{"formula": "a-S11Se13Sr15Te61", "xc": "ML-r2SCAN+rVV10", "remark": "a learned potential made the glass", "modulus of elasticity in tension [GPa]": 22}
{"formula": "a-Al2O3-SiO2-CaO (29.9 mol% Al2O3 and 18.2 mol% CaO, balance SiO2)", "xc": "ML-r2SCAN+rVV10", "remark": "a learned potential made the glass", "modulus of elasticity in tension [GPa]": 89}
{"formula": "a-Si0.9Zr0.1OxNy (N/(N+O) = 0.53)", "xc": "ML-r2SCAN+rVV10", "remark": "a learned potential made the glass", "modulus of elasticity in tension [GPa]": 162}
{"formula": "a-ZnO-In2O3-SiO2-SnO2 (26.1 mol% SiO2, 18.2 mol% SnO2 and 13.6 mol% In2O3, balance ZnO)", "xc": "ML-r2SCAN+rVV10", "remark": "a learned potential made the glass", "modulus of elasticity in tension [GPa]": 96}
{"formula": "a-B28Co22Mo10P40", "xc": "ML-r2SCAN", "remark": "a learned potential made the glass; the modulus is about 15% above a fully relaxed glass's", "modulus of elasticity in tension [GPa]": 152}
{"formula": "Co46Fe40Ni14 metallic glass", "xc": "ML-r2SCAN", "remark": "a learned potential made the glass; the modulus is about 15% above a fully relaxed glass's", "modulus of elasticity in tension [GPa]": 155}
{"formula": "a-Si0.96Y0.04OxNy (N/(N+O) = 0.07)", "xc": "ML-r2SCAN+rVV10", "remark": "a learned potential made the glass", "modulus of elasticity in tension [GPa]": 79}
{"formula": "C21Zr79 metallic glass (mass density 2.321 g cm⁻³)", "xc": "ML-r2SCAN+rVV10", "remark": "a learned potential made the glass", "modulus of elasticity in tension [GPa]": 101}
{"formula": "amorphous Si52Mg25Al23 oxide", "xc": "ML-r2SCAN+rVV10", "remark": "a learned potential made the glass", "modulus of elasticity in tension [GPa]": 91}
{"formula": "amorphous W46In34Ba20 oxynitride with 47% N", "xc": "ML-r2SCAN+rVV10", "remark": "a learned potential made the glass", "modulus of elasticity in tension [GPa]": 68}
{"formula": "a-Si0.43N0.32H0.14C0.11 (mass density 2.983 g cm⁻³)", "xc": "ML-r2SCAN+rVV10", "remark": "a learned potential made the glass", "modulus of elasticity in tension [GPa]": 262}
{"formula": "amorphous Al78La17Ca5 oxide", "xc": "ML-r2SCAN+rVV10", "remark": "a learned potential made the glass", "modulus of elasticity in tension [GPa]": 119}
{"formula": "a-ZrO2-Bi2O3-BaO (17.6 mol% Bi2O3 and 11.8 mol% BaO, balance ZrO2)", "xc": "ML-r2SCAN+rVV10", "remark": "a learned potential made the glass", "modulus of elasticity in tension [GPa]": 83}
{"formula": "a-Al2O3-WO3-BaO (30.7 mol% Al2O3 and 19.6 mol% BaO, balance WO3)", "xc": "ML-r2SCAN+rVV10", "remark": "a learned potential made the glass", "modulus of elasticity in tension [GPa]": 54}
{"formula": "a-Ga0.51Ge0.32Si0.17OxNy (N/(N+O) = 0.37)", "xc": "ML-r2SCAN+rVV10", "remark": "a learned potential made the glass", "modulus of elasticity in tension [GPa]": 117}
{"formula": "Al40B21C4Mo35 metallic glass", "xc": "ML-r2SCAN", "remark": "a learned potential made the glass; the modulus is about 15% above a fully relaxed glass's", "modulus of elasticity in tension [GPa]": 184}
{"formula": "a-Sr0.61Al0.39OxNy (N/(N+O) = 0.14)", "xc": "ML-r2SCAN+rVV10", "remark": "a learned potential made the glass", "modulus of elasticity in tension [GPa]": 75}
{"formula": "amorphous W33C24H32N11 at 2.372 g/cm³", "xc": "ML-r2SCAN+rVV10", "remark": "a learned potential made the glass", "modulus of elasticity in tension [GPa]": 254}
{"formula": "a-P63S17Si20", "xc": "ML-r2SCAN+rVV10", "remark": "a learned potential made the glass", "modulus of elasticity in tension [GPa]": 27}
{"formula": "a-As19Ge12Se40Te29", "xc": "ML-r2SCAN+rVV10", "remark": "a learned potential made the glass", "modulus of elasticity in tension [GPa]": 16}
{"formula": "B11Ba21Ti34Zr34 metallic glass", "xc": "ML-r2SCAN", "remark": "a learned potential made the glass; the modulus is about 15% above a fully relaxed glass's", "modulus of elasticity in tension [GPa]": 37}
{"formula": "a-ZnO-GeO2-In2O3-SnO2 (30.1 mol% GeO2, 7.5 mol% In2O3 and 7.5 mol% SnO2, balance ZnO)", "xc": "ML-r2SCAN+rVV10", "remark": "a learned potential made the glass", "modulus of elasticity in tension [GPa]": 91}
{"formula": "a-Y0.54Si0.23Ge0.23OxNy (N/(N+O) = 0.5)", "xc": "ML-r2SCAN+rVV10", "remark": "a learned potential made the glass", "modulus of elasticity in tension [GPa]": 119}
{"formula": "a-Ga21N44Si35", "xc": "ML-r2SCAN+rVV10", "remark": "a learned potential made the glass", "modulus of elasticity in tension [GPa]": 184}